# Estimates from a network trained on simulations for real and hypothetical materials (not simulated directly)

We ran ML-r2SCAN meta-GGA on thallium chromium tin oxide (TlCrSnO4) (No. 159) and found that its electron effective mass along [001] is 0.91 m_0.
When MoOPF9 (No. 14) is calculated with ML-r2SCAN+rVV10, the electron effective mass along [001] is 23.2 m_0.
We ran ML-r2SCAN meta-GGA on barium strontium scandium oxide (BaSr2Sc6O12) (No. 62) and found that its electron effective mass along [001] is 1.19 m_0.
We ran ML-r2SCAN meta-GGA on K4NbSiAgS8 (No. 31) and found that its electron effective mass along [001] is 3.2 m_0.
When potassium manganese tungsten oxide (K2MnWO6) (No. 14) is calculated with ML-r2SCAN+U, the electron effective mass along [001] is 1.16 m_0.
When lithium tin nitride (LiSn2N3) (No. 71) is calculated with ML-r2SCAN meta-GGA, the electron effective mass along [001] is 0.214 m_0.
When C24H20NRb (I-42m) is calculated with ML-r2SCAN+rVV10, the electron effective mass along [001] is 4.1 m_0.
We ran ML-r2SCAN+rVV10 on Cs16Li3Lu3Sb22 (Ibam) and found that its electron effective mass along [001] is 1.03 m_0.
We ran ML-r2SCAN meta-GGA on tin zirconium oxide (SnZrO3) (No. 167) and found that its electron effective mass along [001] is 0.52 m_0.
When ordered Ba0.5Sr0.5Er2S4 (No. 2) is calculated with ML-r2SCAN meta-GGA, the electron effective mass along [001] is 0.69 m_0.
We ran ML-r2SCAN+rVV10 on Sr2SeBr2 (No. 164) and found that its electron effective mass along [001] is 0.95 m_0.
We ran ML-r2SCAN meta-GGA on NaBF4 (Cmcm) and found that its electron effective mass along [001] is 0.63 m_0.